This document contains no calculations or measurements, only machine-learned estimates of what each named method would give. Some random noise has been added.

For amorphous Zn0.7Zr0.3O1.3 on Si(001) with interstitial Ru at the interface (remark: an idealized interface; a learned potential made the glass), ML-r2SCAN gives the interface segregation energy (lowest-energy interface site minus semiconductor bulk site) as -1.1 eV.
Within the ML-r2SCAN approximation, the solute segregation energy (energy with the dopant at its preferred interface site less that with it in the semiconductor) for Ge substituting for Si at the interface of Si(001) with an overlayer of NbCo2Ga (remark: an idealized interface) takes the value -1.29 eV.
Applied to the Se-on-Si substitution at the interface between ReSi and Si(111) (remark: an idealized interface), ML-r2SCAN gives the segregation energy as -1.33 eV.
For a system consisting of the amorphous TaYO4/Si(001) heterointerface hosting the Hf interstitial (remark: an idealized interface; a learned potential made the glass), the ML-r2SCAN dopant segregation energy (best interface site relative to the semiconductor interior, negative if the interface is preferred) is -2.0 eV.
For interstitial Ni located at the SiGe(001)/TiSi boundary (remark: an idealized interface), we find the ML-r2SCAN solute segregation energy (energy with the dopant at its preferred interface site less that with it in the semiconductor) to be -2.40 eV.
The value we adopt for the ML-HSE06 defect binding energy (pair and separate parts all uncharged, positive means bound) of the 1NN complex of interstitial Al with an interstitial Cr atom in Ge (Fd-3m) is 1.6 eV.
What does ML-r2SCAN give for the segregation energy of the NiSi/Ge(110) heterointerface hosting an extra Ag atom between lattice sites (remark: an idealized interface)? about -2.51 eV.
If ML-r2SCAN+rVV10 is used for La(111) on TaB(111) (CrB structure) with a sheet density of 2.0e14 Cl atoms per cm² between them (remark: this method has passed no lab check, and failed one on pairs that react), the resulting impurity-modified work of separation is 2.7 J/m2.
Going by ML-HSE06, the total vacancy-dopant binding energy for a vacant site bordered by one In and one Be in substitutional positions in germanium (remark: all defects neutral) should be 2.39 eV.
What does ML-r2SCAN+rVV10 give for the work of separation (relaxed separated slabs minus the joined interface, per unit area, with the impurity on its preferred side) of Nb(110) on rock salt-type NaCl(110) with H at 4.6 atoms per nm² where the two meet (remark: this method failed a lab check: a work of adhesion's change between two substrates)? 0.5 J/m².
For a single Pd atom replacing Cd with substitutional Co on the Cd site as its nearest neighbour in zinc-blende CdTe, the ML-HSE06 binding energy (separated minus paired, all defects neutral) is about 0.29 eV.
We consider the Au(111)-on-rutile-type OsO2(110) interface carrying Ti at a dose of 4.3e14 cm^-2 (remark: this method has passed no lab check, and failed one on pairs that react), for which the ML-r2SCAN+rVV10 work of separation is about 1.9 J/m².
The binding energy (neutral pair relative to its separate neutral parts, positive if bound) obtained with ML-HSE06 for one H atom in an interstitial position as a nearest neighbour of Mn at a site normally held by Si in orthorhombic Si2N2O is about 4.89 eV.
Estimated binding energy (drop in energy from two distant neutral defects to one neutral pair) for one O atom in place of a host Te atom and a single Ga atom replacing Cd on neighbouring sites in zinc-blende CdTe (ML-HSE06): 0.9 eV.
The entry for a layer of Al3Sc(111) on a substrate of CrB-type NbB(010) with B at 0.38 monolayer coverage sandwiched between them (remark: this method has passed no lab check, and failed one on pairs that react) records the ML-r2SCAN+rVV10 interfacial work of separation as 3.8 J/m2.
The ML-r2SCAN prediction for the best-site segregation energy (interface minus semiconductor interior) of the Ag/Ge(001) interface with Be at a site normally held by Ge (remark: an idealized interface) is about -0.6 eV.
